Task: estimate the ML-r2SCAN result for NbScP [Pnma].
Answer: elastic constant (C44) 112 GPa

Task: estimate the ML-r2SCAN result for Ga3CuTi5 [P6_3/mcm].
Answer: elastic constant (C44) 70 GPa